Calculated results with some random noise added

{"formula": "polar orthorhombic HfO2", "case": "N occupying one O site and Ta on the Hf sublattice on neighbouring sites", "xc": "approximate HSE06", "remark": "the host may rearrange around N_O–Ta_Hf(+6); N_O–Ta_Hf(+6) may not be converged", "ε(+6/+4) − E_V [eV]": 1.11}